compound	space group	method	result
Ti6BTe2	P-62m	ML-r2SCAN	hydrostatic bulk modulus 130 GPa
AgTe	Pmmn	ML-r2SCAN+rVV10	largest principal plasma frequency 6.58 eV